Surrogate-model predictions

| compound | functional | remark | work of separation (WoS) [J/m^2] |
|---|---|---|---|
| hexagonal Re(10-11) on a monoclinic NdNbO<sub>4</sub>(010) substrate | surrogate r2SCAN+rVV10 | this method failed a lab check: work of separation | 1.7 |